A fitted model's guesses for possibly hypothetical materials.

| Crystal | Space group | System | Functional | Remark | (0/-) CTL above the VBM [eV] |
|---|---|---|---|---|---|
| triclinic NbSr<sub>2</sub>BaSb<sub>2</sub>F<sub>21</sub> | P-1 | aluminum dopant on a niobium site (Al<sub>Nb</sub>) | ML-r2SCAN with HSE06 band edges | further charges may be stable | 3.17 |
| tetragonal silver zinc tin sulfide | I-4 | antimony dopant on a tin site (Sb<sub>Sn</sub>) | ML-r2SCAN with HSE06 band edges | further charges may be stable | 1.49 |